ordered SrGe0.9375Si0.0625O3 [No. 225] was studied in ML-r2SCAN, where its predicted energy gap equals 1.11 eV.
NaMgIrH6 [No. 166] (temperature: 300) was studied in ML-r2SCAN, where its isotopically pure average lattice thermal conductivity at 300 K (r2SCAN, BTE) equals 5.7 W/mK.
Within ML-RPBE, ordered Mg0.5Zn0.5Ru (110) [No. 225] is found to have an Ead of H using RPBE of -0.72 eV.
Within ML-r2SCAN+rVV10, cubic TbHg(100) grown on cubic ZnS(110) (remark: this method failed a lab check) is found to have a work per unit area to separate the interface into two free surfaces of 2.22 J/m².